Estimated by a model fitted to DFT

With ML-predicted HSE06, we obtain for the Sr_Zr-Li_i complex in monoclinic ZrO2 [P21/c] (remark: shallow levels aren't counted) a +1/-1 charge-state transition energy above the VBM of 1.16 eV.
With surrogate r2SCAN, we obtain for Lu_int(+3) in CaF2 (fluorite-type) a migration barrier of 2.8 eV.
Calculations on the I-on-O substitution as a nearest neighbour of H at an interstitial site in polar orthorhombic HfO2 with estimated HSE06 yield a complex binding energy for total charge +4 of -0.19 eV.
Calculations on the nearest-neighbour configuration of one S atom in place of a host N atom and the Ta-on-Ga substitution in wurtzite GaN with estimated HSE06 yield a charge-conserving binding energy for S_N(+1) + Ta_Ga(+2) → S_N–Ta_Ga(+3) of -1.27 eV.
With ML-HSE06, we obtain for an extra K atom between lattice sites adjacent to the Si monovacancy in 3C-SiC (remark: shallow levels aren't counted) a ε(+1/0) referenced to the valence band edge of 0.44 eV.
With estimated r2SCAN, we obtain for Se substituting O and migrating via a O vacancy [0] in Al2O3 [R-3c] (corundum) a long-range migration barrier of 4.91 eV.
Calculations on Y substituting for Zn next to an Y_Zn substitution in wurtzite ZnO with ML-HSE06 yield a binding energy associated with Y_Zn(+1) + Y_Zn(+1) → Y_Zn–Y_Zn(+2) of -0.44 eV.
Calculations on the V_As-Co_i complex in zinc-blende GaAs with ML-estimated HSE06 yield a defect-pair binding energy for v_As(-1) + Co_i(+1) + e⁻ → v_As–Co_i(-1) of 1.29 eV.
Calculations on a complex of substitutional B on the Si sublattice and O at a Ge site in zinc-blende SiGe [F-43m] (an ordered alloy) with estimated HSE06 (remark: shallow levels aren't counted) yield a ε(0/-1) above the valence band maximum of 0.84 eV.
With surrogate HSE06, we obtain for a nearest-neighbor pair of W substituting for Sn and As on the Sn site in litharge-type SnO a binding energy in the neutral charge state of 0.74 eV.
Calculations on Na at an interstitial site paired with one N atom in place of a host P atom at nearest-neighbour distance in zinc-blende GaP with ML-estimated HSE06 yield a binding energy of the neutral pair of -0.01 eV.
With surrogate HSE06, we obtain for Na substituting for Ga paired with S replacing an O atom in β-Ga2O3 [C2/m] a neutral-state association energy of 2.62 eV.
With surrogate HSE06, we obtain for Ta occupying one Si site as a nearest neighbour of the O interstitial in β-Si3N4 a pair binding energy (Ta_Si(+1) + O_i(-2) → Ta_Si–O_i(-1)) of 2.44 eV.
Calculations on Si on Sn's site next to W on Sn's site in rutile SnO2 with surrogate HSE06 yield a binding energy of the +1 complex of 0.24 eV.
Calculations on C migration by the vacancy mechanism in Si [Fd-3m] (diamond-cubic, on Si's site, paired with a vacancy of Si, charge -2) with surrogate r2SCAN yield an activation energy for migration of 2.51 eV.
Calculations on one Hf atom in place of a host La atom and substitutional As on the O site side by side in rhombohedral LaAlO3 with estimated HSE06 yield a binding energy for As_O(+3) + Hf_La(+1) → As_O–Hf_La(+4) of 0.51 eV.
Calculations on the Al_Hf-P_O pair in HfZrO4 [Pc] (an ordered alloy) with estimated HSE06 (remark: shallow levels aren't counted) yield a depth of the +6/+4 level below the CBM of 4.12 eV.
Calculations on Co interstitial carrying total charge +3 in ZnTe (zinc-blende) with estimated r2SCAN yield a migration enthalpy of 1.05 eV.
Calculations on one F atom in an interstitial position paired with one C atom in place of a host S atom at nearest-neighbour distance in bulk 2H-MoS2 with ML-HSE06 yield a pair binding energy (C_S(0) + F_i(-1) → C_S–F_i(-1)) of 0.65 eV.
With ML-HSE06, we obtain for Cu on In's site next to La on Ga's site in In0.5Ga0.5As, with In and Ga in alternate (001) planes (the real alloy is mostly random) a binding energy evaluated at mid-gap of 0.27 eV.
With ML-HSE06, we obtain for the nearest-neighbour pair of the Li_i defect and the Hf_Al substitutional defect in wurtzite AlN [P63mc] (remark: shallow levels aren't counted) a ε(0/-1) − E_V of 5.23 eV.
Calculations on P at a site normally held by In adjacent to an interstitial H atom in bixbyite In2O3 with estimated HSE06 yield a fixed-charge binding energy for P_In(0) + H_i(+1) → P_In–H_i(+1) of 1.13 eV.
With ML-estimated HSE06, we obtain for interstitial Cl paired with the F-on-O substitution at nearest-neighbour distance in cubic Sc2O3 [Ia-3] a binding energy of the pair in charge state +2 of -0.03 eV.
Calculations on the +2 state of the Re interstitial in InGaZnO4 [P2/m] (ordered crystalline) with surrogate r2SCAN yield a long-range migration barrier of 1.2 eV.